Properties predicted by machine learning (not simulated directly):

| Compound | Space group | Theory | Bulk resistivity at room temperature [μΩ-cm] |
|---|---|---|---|
| rhombohedral Ca₉Hf₂B | R3̄m | ML-r²SCAN | 58 |
| monoclinic Sn₃Hf₂Si₂ | C2/m | ML-r²SCAN | 27.0 |
| cubic Ta₂U₁₈Te₇Se₆ | F4̄3m | ML-r²SCAN | 185 |
| trigonal silver arsenide (Ag₃As) | P3̄1m | ML-r²SCAN | 33.2 |
| orthorhombic Pd₂Cu₄ZnAl₃ | Pmmm | ML-r²SCAN | 7.6 |
| hexagonal AgRhY | P6̄2m | ML-PBEsol+SOC | 32.4 |
| La3VC3 | Cmcm | ML-r²SCAN | 124 |
| tetragonal Ir₆WTa | P4/mmm | ML-r²SCAN | 11.8 |
| YbAuSb2 | P4/nmm | ML-r²SCAN | 31.9 |
| tetragonal Al₂InMg₉ | P4/mmm | ML-r²SCAN | 6.7 |
| monoclinic Hf₆GaN₃ | P2₁/m | ML-r²SCAN | 87 |
| monoclinic Sn₃Ti₄Si | P2₁/m | ML-r²SCAN | 51 |
| Zr3AlB5 | P-62m | ML-GGA-PBEsol | 12.7 |
| Y3MgCo2 | P4/mmm | ML-r²SCAN | 24.4 |
| tetragonal Nb₃Ti₃Si₂ | P4₂/mbc | ML-r²SCAN | 104 |
| CuPaSe3 | Cmcm | ML-r²SCAN | 105 |
| cubic Ga₃Sc | Pm3̄m | ML-r²SCAN | 12.3 |
| orthorhombic GaV₃C | Cmcm | ML-r²SCAN | 73 |
| rhombohedral CrPdO₂ | R3̄m | ML-r²SCAN | 7.7 |
| hexagonal Hg₄Ta₄Y₁₄Te₄Se₉ | P6̄2m | ML-r²SCAN | 93 |
| hexagonal Ga₂CrNb₈C₆ | P6₃/mmc | ML-r²SCAN | 73 |
| rhombohedral Zr₅In₃N₈ | R3̄m | ML-r²SCAN | 63 |
| tetragonal Sn₁₂Cs | I4/mmm | ML-r²SCAN | 51 |
| tetragonal Rh₅La₂Sb₂ | P4/mmm | ML-r²SCAN | 49 |